Machine-learning estimates, not calculations

tetragonal PrOI(001) with a cubic TiN(100) overlayer by ML-r²SCAN+rVV10 (remark: this method failed a lab check: work of separation) => work of interfacial separation 0.38 J m-2
cubic LiI(111) with a fcc Au(110) overlayer by ML-r²SCAN+rVV10 (remark: this method failed a lab check: work of separation) => work of interfacial separation 0.71 J m-2
cubic NbC(100) with a β-W(100) overlayer by ML-r²SCAN+rVV10 => work of interfacial separation 4.11 J m-2
cubic Ir(111) with a hexagonal Pd2Si(11-21) overlayer by ML-r²SCAN+rVV10 => work of interfacial separation 4.16 J m-2
trigonal CaZn2As2(10-11) with a hexagonal Dy(0001) overlayer by ML-r²SCAN+rVV10 (remark: this method failed a lab check: work of separation) => work of interfacial separation 1.68 J m-2
La(111)–GaPO4(01−12) interface by ML-r²SCAN+rVV10 (remark: this method failed a lab check: a work of adhesion's change between two substrates) => work of separation (WoS) 2.46 J m-2
α-V3S(100) with a cubic HoTl(110) overlayer by ML-r²SCAN+rVV10 => work of interfacial separation 2.76 J m-2
orthorhombic SrNbO3(010) with a hexagonal Re(0001) overlayer by ML-r²SCAN+rVV10 => work of interfacial separation 2.64 J m-2